crystal, symmetry, system, functional, remark, result
KGaS2, C2/c, -, ML-r2SCAN meta-GGA, -, hole eff. mass 1.89 mₑ
amorphous Se₀.₄₄Ge₀.₃₄Sb₀.₁₈Te₀.₀₄, -, -, ML-HSE06 hybrid DFT, a learned potential made the glass, predicted bandgap energy with band tails omitted 1.61 eV
PdSb₂S₄, P2₁/c, -, ML-r2SCAN+rVV10, -, hole eff. mass 0.79 mₑ
ordered In₀.₅Al₀.₅S(100) slab, I4/mcm, from the bulk band edges, ML-r2SCAN+rVV10, -, ionization potential 5.52 eV
Mg₂Zn₉Cu₆Sn₅, P-3, -, ML-r2SCAN meta-GGA, -, Drude plasma energy ħΩ_p 4.97 eV
a-Si0.46C0.3H0.24 (mass density 2.187 g cm⁻³), -, -, ML-r2SCAN meta-GGA, a learned potential made the glass, static dielectric constant ε_0 9.9
LaP(100) covered by CsPbCl₃(100), -, -, ML-r2SCAN+rVV10, this method failed a lab check, interface separation energy 0.70 J m⁻²
Ti₆NCl₂, C2/m, -, ML-r2SCAN meta-GGA, -, predicted energy gap 0.00 eV